monoclinic V2AlLiO7 in C2, #5 / ML-r2SCAN / phonon band centre 429 cm^-1
tetragonal AuFeIn2 in P4/mmm, #123 / ML-r2SCAN / volume-normalized absorption cross section of a small nanosphere in water (700–1350 nm) 3.7 μm²/μm³
hexagonal CuPt2Se4 in P6322, #182 / ML-r2SCAN / minimum unscreened ħω_p over polarizations 1.8 eV
orthorhombic SnCoLa2 in Cmcm, #63 / ML-r2SCAN / unscreened intraband plasma energy 2.3 eV
tetragonal BiSc2Te in P4/nmm, #129 / ML-r2SCAN / theoretical density 6.7 g cm⁻³
orthorhombic Zn2ScNa4I4F8 in Pnma, #62 / ML-r2SCAN / Debye temperature from the mean phonon frequency 371 K
Mg2SiSn in P63/mmc / ML-r2SCAN / longitudinal acoustic velocity 4.8 km s⁻¹
monoclinic ZnAuSr2N in P21/m, #11 / ML-r2SCAN+rVV10 / imaginary dielectric function ε2 (interband only) at 1.5 eV 6.1
a-In19Te54Se27 / ML-r2SCAN+rVV10 (remark: a learned potential made the glass) / average coordination number 3
cubic Li2ZnBr4 (lithium tetrabromozincate) in Fd-3m, #227 / ML-r2SCAN / estimated band gap volume deformation potential -1.5 eV
monoclinic TaIrSr2O6 in P21/c, #14 / ML-r2SCAN shifted to the HSE06 gap / long-wavelength refractive-index anisotropy 0.011
rhombohedral InAlMg2O6 in R3, #146 / ML-r2SCAN+U / theoretical density 4.7 g cm⁻³
orthorhombic Cr7Nb5Ta11Y7 in Cmmm, #65 / ML-r2SCAN / Debye temperature from the mean phonon frequency 268 K
orthorhombic CuLa2 in Cmcm, #63 / ML-r2SCAN / ωp,max 4.2 eV
cubic Sn3Cd6Ba4As2Cl20 in P-43m, #215 / ML-r2SCAN + spin-orbit coupling / r2SCAN+SOC band gap 2.4 eV
rhombohedral Al10Mn14Ba3Si9 in R-3m, #166 / ML-r2SCAN / elastic stiffness constant C44 56 GPa
hexagonal Mn2PtP in P63/mmc, #194 / ML-r2SCAN / 633 nm reflectance 51 %
hexagonal Pt6Zn5Al2Ba4 in P63/mmc, #194 / ML-r2SCAN / imaginary dielectric function ε2 (interband only) at 1.25 eV 26
La17MnGa3Pt15Au6 in P21/m / ML-r2SCAN / ωp,max 2.5 eV
triclinic ZrInAgS4 in P1, #1 / ML-r2SCAN + spin-orbit coupling / energy separation of the spin-split conduction bands 0 meV
C24H26Br2Mo4O12 in Cc / ML-r2SCAN+rVV10 shifted to the HSE06 gap / photon energy hν at the 10 per micron onset of direct absorption 3.6 eV
YGaGe in P3212 / ML-r2SCAN / imaginary dielectric function ε2 (interband only) at 2 eV 23
Tm2GaSi in Amm2 / ML-r2SCAN / CIELAB lightness L* 71
orthorhombic Sn6B3Pd4Rh2 in Imm2, #44 / ML-r2SCAN / cohesive energy per atom 4.6 eV atom⁻¹